{"formula": "tin(100) on ditantalum silicide (112)", "xc": "ML-r2SCAN+rVV10", "remark": "this method failed a lab check", "contact angle θ [deg]": 0}
{"formula": "lithium(110) on Sr-terminated strontium hafnate (101)", "xc": "ML-r2SCAN+rVV10", "remark": "this method failed a lab check", "contact angle θ [deg]": 29}
{"formula": "Ag(111) on TaSi2(10−11) (C40 structure)", "xc": "ML-r2SCAN+rVV10", "remark": "this method failed a lab check", "contact angle θ [deg]": 32}
{"formula": "barium(110) on V-terminated SrVO₃(001)", "xc": "ML-r2SCAN+rVV10", "remark": "this method failed a lab check", "contact angle θ [deg]": 0}
{"formula": "gold(111) on titanium monosilicide (001)", "xc": "ML-r2SCAN+rVV10", "remark": "this method failed a lab check", "contact angle θ [deg]": 3}
{"formula": "Cu3Au(111) on Ti2N(101) (anti-rutile structure)", "xc": "ML-r2SCAN+rVV10", "remark": "this method failed a lab check", "contact angle θ [deg]": 39}
{"formula": "CuAu(101) on Al₂SiO₅(101)", "xc": "ML-r2SCAN+rVV10", "remark": "this method failed a lab check", "contact angle θ [deg]": 121}
{"formula": "Al(001) on B-ended ScB2(0001) (aluminium diboride structure)", "xc": "ML-r2SCAN+rVV10", "remark": "this method failed a lab check", "contact angle θ [deg]": 0}
{"formula": "gallium(010) on Si-terminated ruthenium monosilicide (111)", "xc": "ML-r2SCAN+rVV10", "remark": "this method failed a lab check", "contact angle θ [deg]": 47}
{"formula": "ruthenium(0001) on Al-terminated Ta₂AlC(0001)", "xc": "ML-r2SCAN+rVV10", "remark": "this method failed a lab check", "contact angle θ [deg]": 61}
{"formula": "copper(001) on molybdenum diboride (101̄4)", "xc": "ML-r2SCAN+rVV10", "remark": "this method failed a lab check", "contact angle θ [deg]": 51}
{"formula": "aluminum(001) on palladium silicide (101̄1)", "xc": "ML-r2SCAN+rVV10", "remark": "this method failed a lab check", "contact angle θ [deg]": 12}